Machine-learning estimates, not calculations

* orthorhombic yttrium monosilicide (010) deposited on fluorite-type nickel disilicide (111): ML-estimated r2SCAN+rVV10 work of separation 2.1 J/m²
* α-Ga(001) deposited on rock-salt indium monotelluride (100): ML-estimated r2SCAN+rVV10 work of separation 0.7 J/m²
* Pnma PtGe(001) on I4/m Zr5Te4(110): ML-estimated r2SCAN+rVV10 work of separation 1.3 J/m²
* Pmmn Cu3Al(001) on I41/amd YVO4(110): ML-estimated r2SCAN+rVV10 (remark: this method failed a lab check: work of separation) work of separation 0.8 J/m²
* P6/mmm TiB2(0001) on F-43m GaAs(111)A: ML-estimated r2SCAN+rVV10 (remark: this method failed a lab check: work of separation) work of separation 3.4 J/m²
* Pbcn W2C(101) on P-3m1 MgI2(0001): ML-estimated r2SCAN+rVV10 (remark: this method failed a lab check: work of separation) work of separation 0.6 J/m²
* CsCl-type NdHg(110) deposited on orthorhombic cesium peroxide (010): ML-estimated r2SCAN+rVV10 (remark: this method failed a lab check: work of separation) work of separation 1 J/m²
* cubic SrTl(110) deposited on CaFe2O4-type strontium yttrium oxide (001): ML-estimated r2SCAN+rVV10 (remark: this method failed a lab check: work of separation) work of separation 1 J/m²
* hexagonal Ti2AlC(0001) deposited on orthorhombic Pd7Se4(100): ML-estimated r2SCAN+rVV10 work of separation 4.1 J/m²
* Fddd TiSi2(010) on Cmcm Sr3Sn2O7(100): ML-estimated r2SCAN+rVV10 (remark: this method failed a lab check: work of separation) work of separation 1.4 J/m²
* monoclinic Ni3Sn4(001) deposited on cubic CsHgF3(100): ML-estimated r2SCAN+rVV10 (remark: this method failed a lab check: work of separation) work of separation 1.7 J/m²
* rhombohedral trinickel diselenide (01-12) deposited on tetragonal RuIn3(101): ML-estimated r2SCAN+rVV10 (remark: this method failed a lab check: work of separation) work of separation 1.8 J/m²